According to ML-r2SCAN+rVV10, monolayer α-In2Se3 (octahedral In down) on RhTe2 has a unrelaxed work of separation of 0.33 J/m².
At the ML-r2SCAN+rVV10 level, monolayer PdSe2 on Cu(111) shows a unrelaxed work of separation of 1.87 J/m².
According to ML-r2SCAN+rVV10, the Re(0001)–PbI2 monolayer interface has a unrelaxed work of separation of 0.68 J/m².
At the ML-r2SCAN+rVV10 level, the ZrSiTe–Sb2Te3 monolayer interface shows a unrelaxed work of separation of 0.28 J/m².
At the ML-r2SCAN+rVV10 level, the Ta(110)–HfSe2 monolayer interface shows a unrelaxed work of separation of 1.86 J/m².
At the ML-r2SCAN+rVV10 level, the Rh(100)–α-In2Se3 monolayer (tetrahedral In down) interface shows a unrelaxed work of separation of 3.16 J/m².
According to ML-r2SCAN+rVV10, the Mg(0001)–BiOI monolayer interface has a unrelaxed work of separation of 0.25 J/m².
According to ML-r2SCAN+rVV10, monolayer ZrSe2 on Cu(110) has a unrelaxed work of separation of 1.13 J/m².
According to ML-r2SCAN+rVV10, monolayer HfS2 on RuAl(110) has a unrelaxed work of separation of 1.61 J/m².
According to ML-r2SCAN+rVV10, the IrTe2–MoSSe monolayer (S side down) interface has a unrelaxed work of separation of 0.32 J/m².
According to ML-r2SCAN+rVV10, the ZrC(100)–MoSSe monolayer (S side down) interface has a unrelaxed work of separation of 0.64 J/m².
At the ML-r2SCAN+rVV10 level, monolayer GaTe on W(100) shows a unrelaxed work of separation of 3.92 J/m².
According to ML-r2SCAN+rVV10, the Ti3C2Cl2–InSe monolayer interface has a unrelaxed work of separation of 0.22 J/m².
According to ML-r2SCAN+rVV10, the Ag(111)–MoSi2N4 monolayer interface has a unrelaxed work of separation of 0.45 J/m².
At the ML-r2SCAN+rVV10 level, the VS2–MoSSe monolayer (Se side down) interface shows a unrelaxed work of separation of 0.35 J/m².
According to ML-r2SCAN+rVV10, monolayer SnSe2 on PdBi2 has a unrelaxed work of separation of 0.54 J/m².
At the ML-r2SCAN+rVV10 level, monolayer HfSe2 on Hf(0001) shows a unrelaxed work of separation of 1.97 J/m².
According to ML-r2SCAN+rVV10, monolayer BiOCl on Fe(100) has a unrelaxed work of separation of 0.64 J/m².
According to ML-r2SCAN+rVV10, the Sn(101)–ZrNCl monolayer interface has a unrelaxed work of separation of 0.26 J/m².
According to ML-r2SCAN+rVV10, the NiSi2(111)–Sb2Te3 monolayer interface has a unrelaxed work of separation of 0.59 J/m².
According to ML-r2SCAN+rVV10, monolayer TiS3 on Nb(110) has a unrelaxed work of separation of 6.30 J/m².
At the ML-r2SCAN+rVV10 level, the RhTe2–BiOI monolayer interface shows a unrelaxed work of separation of 0.24 J/m².
At the ML-r2SCAN+rVV10 level, the NbN(100)–WSi2N4 monolayer interface shows a unrelaxed work of separation of 0.57 J/m².
According to ML-r2SCAN+rVV10, the W(111)–MoSe2 monolayer interface has a unrelaxed work of separation of 1.73 J/m².